At the ML-DFT-r2SCAN level, Mg3 O8 V2 in Cmce (temperature: 300 K) shows an isotopically pure lattice thermal conductivity of 10.1 W/(m K).
According to ML-DFT-r2SCAN, Al2 Ge1 S14 Y6 in P3 (temperature: 300 K) has an isotopically pure lattice thermal conductivity of 1.46 W/(m K).
At the ML-DFT-r2SCAN level, Cu1 In1 O5 Zn3 in P1 shows a mean lattice thermal conductivity with one isotope of each element at 300 K by the Boltzmann equation in r2SCAN of 10.1 W/(m K).
At the ML-r2SCAN+U level, Ni2 O6 Sn1 Zr1 in R3 (temperature: 300 K) shows an isotopically pure lattice thermal conductivity of 11.5 W/(m K).